ML estimates for materials that may not exist (not simulated directly).

Q: What does ML-HSE06 hybrid DFT give for the (010) face of SrYAgSe$_{3}$ [Cmcm, No. 63] (from the bulk band edges)?
A: The ionization potential (IP) is 3.7 eV.

Task: estimate the ML-r2SCAN meta-GGA result for the (100) face of Ag$_{4}$P$_{3}$Se$_{4}$ [P$\bar{1}$, No. 2] (from the bulk band edges).
Answer: ionization potential (IP) 5.5 eV

Task: estimate the ML-r2SCAN meta-GGA result for the (100) surface of CaZrS3 [Pnma] (from the bulk band edges).
Answer: ionization potential (IP) 6.3 eV

Q: What does ML-HSE06 hybrid DFT give for the (001) face of GeSi$_{2}$S$_{6}$ [C2/c, No. 15] (from the bulk band edges)?
A: The ionization potential (IP) is 6.8 eV.